{"formula": "O11SrV4", "sg": "P6_322, No. 182", "case": "vanadium–strontium anti-site defect pair, charge: 0", "xc": "ML-DFT (r2SCAN)", "energy to exchange two nearby atoms [eV]": 4.19}
{"formula": "La2OScSn2Sr", "sg": "Im-3, No. 204", "case": "scandium–tin anti-site defect pair, charge: 0", "xc": "ML-DFT (r2SCAN)", "energy to exchange two nearby atoms [eV]": 3.49}
{"formula": "ReRu3V12", "sg": "Pm-3m, No. 221", "case": "vanadium–rhenium anti-site defect pair, charge: 0", "xc": "ML-DFT (r2SCAN)", "energy to exchange two nearby atoms [eV]": 0.07}
{"formula": "Cu3Te2", "sg": "I4/mmm, No. 139", "case": "tellurium–copper anti-site defect pair, charge: 0", "xc": "ML-DFT (r2SCAN)", "energy to exchange two nearby atoms [eV]": 2.59}
{"formula": "indium tantalate", "sg": "P2/c, No. 13", "case": "indium–tantalum anti-site defect pair, charge: 0", "xc": "ML-DFT (r2SCAN)", "energy to exchange two nearby atoms [eV]": 1.47}
{"formula": "B4Pt4Y", "sg": "P4_2/n, No. 86", "case": "boron–platinum anti-site defect pair, charge: 0", "xc": "ML-DFT (r2SCAN)", "energy to exchange two nearby atoms [eV]": 2.69}
{"formula": "AlBF2O3Ra", "sg": "P-62c, No. 190", "case": "fluorine–radium anti-site defect pair, charge: 0", "xc": "ML-DFT (r2SCAN)", "energy to exchange two nearby atoms [eV]": 8.04}
{"formula": "Mg5O16PdTl6", "sg": "P2/m, No. 10", "case": "magnesium–thallium anti-site defect pair, charge: 0", "xc": "ML-DFT (r2SCAN)", "energy to exchange two nearby atoms [eV]": 0.36}